Output of a DFT surrogate:

* magnesium molybdate (C2/m, monoclinic), Cu_Mg defect: ML-r²SCAN with HSE06 band edges (remark: further charges may be stable) (0/−1) level's depth below the conduction band minimum 1.50 eV
* magnesium silicon diphosphide (I-42d, tetragonal), V_P defect: ML-r²SCAN with HSE06 band edges (remark: further charges may be stable) (0/−1) level's depth below the conduction band minimum 0.45 eV
* BeGeP2 (I-42d, tetragonal), C_P defect: ML-hybrid DFT (HSE06) (remark: further charges may be stable) (0/−1) level's depth below the conduction band minimum 1.55 eV
* NaCd4P3 (R-3m), Li on Cd's site: ML-r²SCAN+rVV10 with HSE06 band edges (remark: further charges may be stable) (0/−1) level's depth below the conduction band minimum 0.71 eV
* AgCuHgSiSe4 (I-4), Ni on Se's site: ML-r²SCAN with HSE06 band edges (remark: further charges may be stable) (0/−1) level's depth below the conduction band minimum 0.11 eV
* HfPbN2O (Pc, monoclinic), Al_Hf defect: ML-hybrid DFT (HSE06) (remark: further charges may be stable) (0/−1) level's depth below the conduction band minimum 1.47 eV
* Cu2CdSiSe2S2 (C2), Al on Cd's site: ML-DD-RSH-CAM (remark: further charges may be stable) (0/−1) level's depth below the conduction band minimum 0.04 eV
* ordered AgScTe0.5S1.5 (C2, monoclinic), P_S defect: ML-hybrid DFT (HSE06) (remark: further charges may be stable) (0/−1) level's depth below the conduction band minimum 1.52 eV
* Zn2Ge2SbP3 (C2), Sb vacancy: ML-hybrid DFT (HSE06) (remark: further charges may be stable) (0/−1) level's depth below the conduction band minimum 0.92 eV
* Dy2TeS2 (Cc, monoclinic), S_Dy defect: ML-r²SCAN+rVV10 with HSE06 band edges (remark: further charges may be stable; 4f levels left out) (0/−1) level's depth below the conduction band minimum 1.38 eV
* MgAl2C2 (P-3m1), B on C's site: ML-r²SCAN with HSE06 band edges (remark: further charges may be stable) (0/−1) level's depth below the conduction band minimum 1.97 eV
* Ca4Sb2O (I4/mmm), F on O's site: ML-r²SCAN+rVV10 with HSE06 band edges (remark: further charges may be stable) (0/−1) level's depth below the conduction band minimum 0.01 eV
* distrontium titanate (I4/mmm, tetragonal), Li_Sr defect: ML-r²SCAN with HSE06 band edges (remark: further charges may be stable) (0/−1) level's depth below the conduction band minimum 2.80 eV
* lithium metathiogermanate (Cc, monoclinic), In_Ge defect: ML-hybrid DFT (HSE06) (remark: further charges may be stable) (0/−1) level's depth below the conduction band minimum 2.58 eV
* ordered Hf0.75Zr0.25O2 (I-42m, tetragonal), V_O defect: ML-DD-RSH-CAM (remark: further charges may be stable) (0/−1) level's depth below the conduction band minimum 1.24 eV
* ZrO2 (Pca21), Nb on Zr's site: ML-hybrid DFT (HSE06) (remark: further charges may be stable) (0/−1) level's depth below the conduction band minimum 1.29 eV